Machine-learning estimates, not calculations

1. Cr$_3$C$_2$(001) [Pnma]/CaZrO$_3$(100) [Pnma]: ML-estimated r2SCAN+rVV10 (remark: this method failed a lab check: work of separation) work of separation 2.29 J/m²
2. NbIr$_3$(111) [Pm-3m]/NbB$_2$(0001) [P6/mmm]: ML-estimated r2SCAN+rVV10 work of separation 5.86 J/m²
3. Dy$_2$O$_2$Te(101) [I4/mmm]/MgI$_2$(0001) [P-3m1]: ML-estimated r2SCAN+rVV10 work of separation 0.27 J/m²
4. Co(0001) [P6$_3$/mmc]/KErTe$_2$(10-14) [R-3m]: ML-estimated r2SCAN+rVV10 (remark: this method failed a lab check: work of separation) work of separation 1.41 J/m²
5. Pd(111) in contact with N-terminated Ti$_3$AlN(001): ML-estimated r2SCAN+rVV10 (remark: this method has passed no lab check, and failed one on pairs that react) work of separation 4.1 J/m²
6. CrB(010) [Cmcm]/AgGaS$_2$(101) [I-42d]: ML-estimated r2SCAN+rVV10 (remark: this method failed a lab check: work of separation) work of separation 2.39 J/m²
7. R-3m Cs2O(0001) on F-43m AlAs(111)B: ML-estimated r2SCAN+rVV10 work of separation 0.54 J/m²
8. MgI$_2$(0001) [P-3m1]/SiO$_2$(101) [P4$_1$2$_1$2]: ML-estimated r2SCAN+rVV10 work of separation 0.41 J/m²
9. HfN(100) [Fm-3m]/Ti$_3$AlN(100) [Pm-3m]: ML-estimated r2SCAN+rVV10 work of separation 2.34 J/m²
10. Fm-3m YSe(100) on Fm-3m KBr(100): ML-estimated r2SCAN+rVV10 (remark: this method failed a lab check: work of separation) work of separation 0.27 J/m²
11. Co$_2$Al$_9$(001) [P2$_1$/c]/TaMoN(001) [P4/nmm]: ML-estimated r2SCAN+rVV10 work of separation 2.36 J/m²
12. Na$_3$P(0001) [P6$_3$/mmc]/CdF$_2$(111) [Fm-3m]: ML-estimated r2SCAN+rVV10 work of separation 0.76 J/m²
13. RuB$_2$(001) [Pmmn]/Al(100) [Fm-3m]: ML-estimated r2SCAN+rVV10 work of separation 3.93 J/m²
14. Rh(110) [Fm-3m]/Rb$_2$Se$_3$(110) [Cmc2$_1$]: ML-estimated r2SCAN+rVV10 (remark: this method failed a lab check: work of separation) work of separation 2.14 J/m²
15. Ta$_2$GaC(0001) [P6$_3$/mmc]/ZrGe(001) [Pnma]: ML-estimated r2SCAN+rVV10 work of separation 3.87 J/m²
16. BaSrTi$_2$O$_6$(100) [I4mm] [perovskite (110)]/LaFeO$_3$(100) [Pnma]: ML-estimated r2SCAN+rVV10 work of separation 2.86 J/m²
17. TmAu(100) [Pm-3m]/CaMoO$_4$(112) [I4$_1$/a]: ML-estimated r2SCAN+rVV10 (remark: this method failed a lab check: work of separation) work of separation 1.98 J/m²
18. TbZn(110) [Pm-3m]/Ta$_5$Si$_3$(110) [I4/mcm]: ML-estimated r2SCAN+rVV10 work of separation 3.34 J/m²
19. R-3m Tl2O(0001) on P-3m1 SrZn2P2(0001): ML-estimated r2SCAN+rVV10 work of separation 0.51 J/m²
20. RuB$_2$(110) [Pmmn]/HfO$_2$(11-1) [P2$_1$/c]: ML-estimated r2SCAN+rVV10 (remark: this method failed a lab check: work of separation) work of separation 1.46 J/m²
21. Pd(001) in contact with TaSi$_2$(0001): ML-estimated r2SCAN+rVV10 (remark: this method has passed no lab check, and failed one on pairs that react) work of separation 4.62 J/m²
22. Pmmn Cu3Sn(100) on Pm-3m TmTl(110): ML-estimated r2SCAN+rVV10 work of separation 2.09 J/m²
23. RuGe(100) [P2$_1$3]/PbSe(100) [Fm-3m]: ML-estimated r2SCAN+rVV10 work of separation 1.18 J/m²
24. SiTe$_2$(0001) [P-3m1]/BaSe$_3$(100) [P-42$_1$m]: ML-estimated r2SCAN+rVV10 (remark: this method failed a lab check: work of separation) work of separation 0.24 J/m²